Learned estimates of DFT results for real and hypothetical materials:

arsenic monosulfide (space group Fm$\bar{3}$m) by ML-r²SCAN+rVV10 -> stiffness matrix element C$_{12}$ 40 GPa
Mo$_{6}$CaV$_{2}$Se$_{8}$ (space group P$\bar{1}$) by ML-r2SCAN -> density 6.4 g cm⁻³
SnSr$_{3}$Br$_{8}$ (space group C222) by ML-r²SCAN+rVV10 shifted to the HSE06 gap -> ideal solar cell efficiency for a 0.5 μm thick absorber with direct absorption only 0 %
F-43m BeS(110) on P4/nmm LaOF(100), fit 2 by ML-r²SCAN+rVV10 -> interface dipole Δ 2.3 eV
MnMg$_{3}$Li$_{8}$S$_{8}$ (space group P2$_{1}$) by ML-r²SCAN + spin-orbit coupling -> magnitude of the valence-band spin splitting 0.0 meV
ruthenium monosilicide (space group P2$_{1}$3), Sb$_{Si}$ by ML-r²SCAN with HSE06 band edges (remark: further charges may be stable) -> donor level (+1/0) below E$_{c}$ 0.0 eV
Al$_{17}$Sr$_{2}$ (space group R$\bar{3}$m) by ML-r2SCAN -> volume per atom 19 A^3/atom
Ga$_{2}$In$_{4}$TaTe (space group I2$_{1}$2$_{1}$2$_{1}$) by ML-r2SCAN -> ħω of the lowest plasmon 13 eV